a-TiZrOx (Ti:Zr = 63:37) by ML-r2SCAN+rVV10 (remark: a learned potential made the glass) → density 4.57 g/cm3
Lu₃Hf/amorphous ZrO₂ interface by ML-r2SCAN (remark: a learned potential made the glass) → work of separation W_sep without relaxation 4.86 J/m2